| Compound | Space group | Case | Theory | Remark | Result |
|---|---|---|---|---|---|
| GaSb0.3125As0.6875/In0.4375Al0.5625As0.625P0.375 interface, strained to InP (001) | - | - | ML-HSE06 + SOC | this method failed a lab check | electron barrier from the first layer into the second 0.43 eV |
| Ba3Ti8Sn2Ge2Bi3 | R-3m | - | ML-r2SCAN+rVV10 | - | shear modulus 32.6 GPa |
| glassy Si0.43Ba0.32Y0.25O1.209N0.23 | - | - | ML-r2SCAN+rVV10 | a learned potential made the glass | Young's modulus 71 GPa |
| HfPdBr5(22-1) | Cc | - | ML-r²SCAN | - | surface energy 0.06 J/m2 |
| Fm-3m MgO(100) on P42/nmc Zn3P2(100) | - | - | ML-r2SCAN+rVV10 | this method failed a lab check | work of separation 0.49 J/m² |
| Ta3Cu3Mn5 | P6_3/mmc | single Cu ↔ Ta site swap, charge: 0 | ML-r²SCAN | - | energy to exchange two nearby atoms 0.86 eV |
| Ga0.875In0.125As/Ga0.6875Al0.3125As interface, strained to GaAs (001) | - | - | ML-HSE06 + SOC | this method failed a lab check | electron barrier from the first layer into the second 0.39 eV |
| amorphous As59V32Y9 oxynitride with 22% N | - | - | an ML model of a learned potential | - | density 4.17 g/cm³ |
| CsTl2GaF6 | P2_12_12_1 | - | ML-HSE06 | - | predicted band gap 5.56 eV |
| GeSi15 | P1 | - | ML-r²SCAN | - | electronic permittivity 11.9 |
| Na3B3O4(OH)4 | Cc | - | ML-HSE06 | - | predicted band gap 6.57 eV |
| carbon(0001) [P6_3/mmc] contact on tin selenide (100) [Pnma] | - | - | ML-r2SCAN+rVV10 with HSE06 band edges | this method failed a lab check | electron barrier 0.71 eV |
| TaPt3/Ga2AsP(110) | - | - | ML-r2SCAN with HSE06 band edges | this method failed a lab check | electron barrier 1.03 eV |
| RhOs7 | P-6m2 | neutral osmium-site vacancy, Os-rich growth conditions | ML-r²SCAN | - | defect formation energy 2.87 eV |
| NiIrS4(110) | Cmcm | - | ML-r2SCAN+rVV10 | - | work function 5.72 eV |
| Li3Ga5Se8(110) | P422 | - | ML-r2SCAN+rVV10 | - | surface energy 0.43 J/m2 |
| YSc3Hf | P-1 | - | ML-r²SCAN | - | predicted band gap 0.00 eV |
| B4N2S3 | C2/m | - | ML-HSE06 | - | electronic permittivity 4.46 |
| R-3 CaSnO3(01-12) on Pm-3m KMgH3(110) | - | - | ML-r2SCAN+rVV10 with HSE06 band edges | - | valence offset (film less substrate) -1.51 eV |
| gold(001) deposited on lanthanum indate (100) (orthorhombic perovskite type) | - | - | ML-r2SCAN+rVV10 with HSE06 band edges | - | electron barrier 2.03 eV |
| Hf17Co8Al7 | Pmm2 | - | ML-r²SCAN | - | bulk modulus 132 GPa |
| Hg2Te | P-4m2 | - | ML-r2SCAN+rVV10 | - | predicted band gap 0.00 eV |
| Ag0.5K0.5NbO3/potassium niobate interface, strained to KTaO3 (001) | - | - | an ML model of a dielectric-dependent hybrid + SOC | this method failed a lab check | electron barrier from the first layer into the second -0.07 eV |
| tantalum hemicarbide (0001) [P-3m1]/strontium bismuth tantalate (100) [Cmc2_1] junction | - | - | ML-r2SCAN+rVV10 | this method failed a lab check | work of separation 4.05 J/m² |